Machine-learning estimates, not calculations

wurtzite GaN (space group P63mc), extra, interstitial Ga atom next to interstitial Ni by surrogate HSE06 (remark: shallow levels aren't counted) -> transition level above valence band (+3/+1) 1.92 eV
wurtzite BeO, complex of W at a site normally held by Be and a single Na atom replacing Be at nearest-neighbour separation by ML-estimated HSE06 (remark: shallow levels aren't counted) -> ε(-3/-4) referenced to the valence band edge 9.51 eV
bulk 2H-MoS2, silicon atom occupying a sulfur site next to a manganese atom at an interstitial site by ML-HSE06 (remark: shallow levels aren't counted) -> ε(+1/0) − E_V 0.78 eV
diamond cubic Si (space group Fd-3m), interstitial Cl next to interstitial Cr by ML-predicted HSE06 (remark: shallow levels aren't counted) -> +2/+1 level relative to the VBM 0.28 eV